Surrogate-model predictions

[ML-HSE06 hybrid DFT] w-aluminum nitride, complex formed by selenium on the nitrogen site and an aluminum-site vacancy: E_bind (> 0 is attractive) for Se_{N}[+] + V_{Al}[−] ⇌ (Se_{N}–V_{Al})[0] = 3.45 eV
[estimated HSE06 hybrid DFT] beta-gallium oxide, complex formed by calcium on the gallium site and an interstitial potassium atom: E_bind (> 0 is attractive) for Ca_{Ga}[−] + K_{i}[+] ⇌ (Ca_{Ga}–K_{i})[0] = 0.6 eV
[ML-estimated HSE06 hybrid DFT] baddeleyite-type hafnium oxide, complex formed by tin on the hafnium site and an interstitial nitrogen atom: E_bind (> 0 is attractive) for Sn_{Hf}[0] + N_{i}[−] ⇌ (Sn_{Hf}–N_{i})[−] = 0.22 eV
[ML-estimated HSE06 hybrid DFT] tetragonal strontium titanate, complex formed by beryllium on the titanium site and an interstitial sodium atom: E_bind (> 0 is attractive) for Be_{Ti}[2−] + Na_{i}[+] ⇌ (Be_{Ti}–Na_{i})[−] = 0.53 eV
[estimated HSE06 hybrid DFT] cuprous oxide (space group Pn-3m), complex formed by tantalum on the copper site and a copper-site vacancy: E_bind (> 0 is attractive) for Ta_{Cu}[2+] + V_{Cu}[−] ⇌ (Ta_{Cu}–V_{Cu})[+] = 1.5 eV
[estimated HSE06 hybrid DFT] alpha-quartz SiO2 (space group P3221), F on O's site next to I on O's site: E_bind (> 0 is attractive) for F_{O}[+] + I_{O}[+] ⇌ (F_{O}–I_{O})[2+] = -0.3 eV
[ML-predicted HSE06 hybrid DFT] diamond-cubic germanium (space group Fd-3m), complex formed by a substitutional magnesium impurity and a substitutional tellurium impurity: E_bind (> 0 is attractive) for Mg_{Ge}[2−] + Te_{Ge}[2+] ⇌ (Mg_{Ge}–Te_{Ge})[0] = 1.54 eV
[surrogate HSE06 hybrid DFT] calcium fluoride (space group Fm-3m), complex formed by sodium on the calcium site and an interstitial nitrogen atom: E_bind (> 0 is attractive) for neutral pair from neutral constituents = 3.32 eV
[ML-HSE06 hybrid DFT] zinc-blende AlAs (space group F-43m), N on As's site next to interstitial Cr: E_bind (> 0 is attractive) for N_{As}[0] + Cr_{i}[2+] ⇌ (N_{As}–Cr_{i})[2+] = 0.19 eV
[estimated HSE06 hybrid DFT] wurtzite GaN (space group P63mc), Zn on Ga's site next to interstitial Cr: E_bind (> 0 is attractive) for Zn_{Ga}[−] + Cr_{i}[+] ⇌ (Zn_{Ga}–Cr_{i})[0] = 0.98 eV
[ML-HSE06 hybrid DFT] zinc-blende gallium arsenide (space group F-43m), complex formed by carbon on the arsenic site and lanthanum on the gallium site: E_bind (> 0 is attractive) for C_{As}[−] + La_{Ga}[0] ⇌ (C_{As}–La_{Ga})[−] = 0.39 eV
[estimated HSE06 hybrid DFT] 4H-silicon carbide, complex formed by bismuth on the carbon site and tin on the carbon site: E_bind (> 0 is attractive) for Bi_{C}[−] + Sn_{C}[0] ⇌ (Bi_{C}–Sn_{C})[−] = -0.02 eV
[ML-estimated HSE06 hybrid DFT] monoclinic zirconia, complex formed by iron on the zirconium site and an interstitial chromium atom: E_bind (> 0 is attractive) for neutral pair from neutral constituents = 3.96 eV
[ML-predicted HSE06 hybrid DFT] zinc telluride (space group F-43m), complex formed by indium on the zinc site and an interstitial cobalt atom: E_bind (> 0 is attractive) for In_{Zn}[+] + Co_{i}[0] ⇌ (In_{Zn}–Co_{i})[+] = 0.08 eV
[estimated HSE06 hybrid DFT] c-indium oxide, complex formed by gallium on the oxygen site and tin on the indium site: E_bind (> 0 is attractive) for n-type limit, EF = Ec = 0.84 eV
[ML-estimated HSE06 hybrid DFT] rutile germanium dioxide (space group P4_2/mnm), complex formed by an interstitial carbon atom and an interstitial chromium atom: E_bind (> 0 is attractive) for C_{i}[4+] + Cr_{i}[2+] ⇌ (C_{i}–Cr_{i})[6+] = -1.88 eV